A fitted model's guesses for possibly hypothetical materials (not first-principles results)

| crystal | space group | functional | effective hole mass for density of states calculations [m₀] |
|---|---|---|---|
| Br3CaCs2I | Immm | ML-r2SCAN+rVV10 | 5.9 |
| Ga2NiSSe3 | P1 | ML-r²SCAN | 2.59 |
| BaFeZn2F8 | P-1 | ML-r2SCAN+U | 20.7 |
| As2BrErO4 | P4/mmm | ML-r²SCAN | 1.99 |
| Mg3NeNiPo4 | Pca2_1 | ML-r2SCAN+rVV10 | 1.64 |
| In2Po5 | I4/m | ML-r2SCAN+rVV10 | 1.27 |
| AgF8K2Ru | Pccn | ML-r²SCAN | 6.9 |
| Al4N2S3 | Pnnm | ML-r²SCAN | 2.60 |
| BrSb5Sr8 | I-4 | ML-r2SCAN+rVV10 | 0.94 |
| Ga5Ge2LaO13 | Pnnm | ML-r²SCAN | 8.4 |
| CuO2Pd | C2/m | ML-r2SCAN+rVV10 | 3.15 |
| C13H14N4O3V | P-1 | ML-r2SCAN+rVV10 | 12.5 |